melt-quenched amorphous SiAsSe (atomic ratio Si:As:Se = 5:32:63)
functional: ML-r2SCAN+D3
remark: a learned potential made the glass
estimated bandgap without tail states: 1.78 eV

β-Al0.5In0.25Ga1.25O3/β-Al1.5In0.25Ga0.25O3 heterostructure, coherently strained to (−201)-oriented β-Al0.5In0.5GaO3
functional: an ML model of a dielectric-dependent hybrid+SOC
remark: this method failed a lab check
band offset VBM(β-Al0.5In0.25Ga1.25O3) − VBM(β-Al1.5In0.25Ga0.25O3): 0.37 eV

FeCeGe (space group P4/nmm)
functional: ML-r2SCAN meta-GGA
G-modulus: 33.1 GPa

HfTe2 (space group R-3c), (0001) surface
functional: ML-r2SCAN+rVV10
surface energy: 0.15 J/m^2

NiMnGe2O6 (space group C2/c), (110) surface, from the bulk band edges
functional: ML-r2SCAN+U
VBM depth below vacuum: 6.20 eV

melt-quenched amorphous Hf–Al–Zr–Si–O–N (15.2 at.% Hf, 12.2 at.% Al, 9.7 at.% Zr, 5.1 at.% Si, 17.4 at.% O and 40.5 at.% N)
functional: ML-r2SCAN meta-GGA
remark: a learned potential made the glass
static dielectric constant ε_0: 20.2

I-42m Zr3GeO8(001) on C2/m AlNbO4(001)
functional: ML-r2SCAN+rVV10
remark: this method failed a lab check
work of separation (WoS): 1.66 J/m^2

Ta2S (space group Pbcm), neutral Ta vacancy, Ta-rich
functional: ML-r2SCAN meta-GGA
formation energy: 1.85 eV